Estimated by a model fitted to DFT

ML-r2SCAN+rVV10 gives the interface between Os (0001) and zinc blende-type SiC (110) (remark: this method failed its lab check) a work of separation (WoS) of 4.11 J m-2.
ML-r2SCAN+rVV10 predicts that YbSi2 (11-20) on Hf2Te (100) has a work of interfacial separation of 1.56 J m-2.
ML-r2SCAN+rVV10 gives hexagonal ZnS (10-10) on AlNbO4 (001) a work of interfacial separation of 0.55 J m-2.
ML-r2SCAN+rVV10 predicts that Pbcn Mo2C(010) on P63/mmc Ta2GaC(0001) has a work of interfacial separation of 5.25 J m-2.
ML-r2SCAN+rVV10 gives Cs2P3 (001) on ZnWO4 (010) a work of interfacial separation of 0.32 J m-2.
ML-r2SCAN+rVV10 gives rhombohedral InSe (0001) on NiBr2 (0001) a work of interfacial separation of 0.2 J m-2.
ML-r2SCAN+rVV10 predicts that I4/mcm Cr5B3(112) on P6/mmm VB2(10-12) has a work of interfacial separation of 5.23 J m-2.
ML-r2SCAN+rVV10 predicts that P-421c Pd4S(100) on Pm-3m Fe4N(100) has a work of interfacial separation of 4.41 J m-2.
ML-r2SCAN+rVV10 gives the interface between Rh (001) and LiCl (001) (remark: this method failed a lab check: a work of adhesion's change between two substrates) a work of separation (WoS) of 0.64 J m-2.
ML-r2SCAN+rVV10 gives P213 PtAl(100) on P63/mmc Zr2InN(0001) a work of interfacial separation of 3.85 J m-2.
ML-r2SCAN+rVV10 predicts that Pm-3m LaPb3(110) on I4/mmm La2O2Te(101) (remark: this method failed a lab check: work of separation) has a work of interfacial separation of 0.97 J m-2.
ML-r2SCAN+rVV10 predicts that YbPd (110) on Zr3GeO8 (001) (remark: this method failed a lab check: work of separation) has a work of interfacial separation of 2.09 J m-2.
ML-r2SCAN+rVV10 gives V6Si5 (110) on CoSn2 (110) a work of interfacial separation of 2.61 J m-2.
ML-r2SCAN+rVV10 predicts that CoB (001) on ScAlN2 (100) [wurtzite (11-20)] (remark: this method failed a lab check: work of separation) has a work of interfacial separation of 2.87 J m-2.
ML-r2SCAN+rVV10 predicts that Ni (110) on GaF3 (10-14) (remark: this method failed a lab check: work of separation) has a work of interfacial separation of 1.15 J m-2.
ML-r2SCAN+rVV10 predicts that TiTc (110) on FePd (001) has a work of interfacial separation of 5.09 J m-2.
ML-r2SCAN+rVV10 gives SrAg5 (0001) on NiSi2 (111) a work of interfacial separation of 2.02 J m-2.
ML-r2SCAN+rVV10 predicts that KYS2 (10-14) on SnTe (110) has a work of interfacial separation of 0.47 J m-2.
ML-r2SCAN+rVV10 gives TaIr3 (111) on PdGa (110) a work of interfacial separation of 3.79 J m-2.
ML-r2SCAN+rVV10 gives Ca2Nb2O7 (110) on Cs2TeCl6 (110) a work of interfacial separation of 0.47 J m-2.
ML-r2SCAN+rVV10 gives B13C2 (0001) on TaSi2 (0001) a work of interfacial separation of 3.55 J m-2.
ML-r2SCAN+rVV10 predicts that Nb (110) on Nd2S3 (101) (remark: this method failed a lab check: work of separation) has a work of interfacial separation of 1.82 J m-2.
ML-r2SCAN+rVV10 predicts that Pm-3m RbAu(110) on Cmcm BaPdS2(110) has a work of interfacial separation of 0.62 J m-2.
ML-r2SCAN+rVV10 predicts that Fm-3m Pd(111) on R-3m RbYS2(10-14) (remark: this method failed a lab check: work of separation) has a work of interfacial separation of 1.32 J m-2.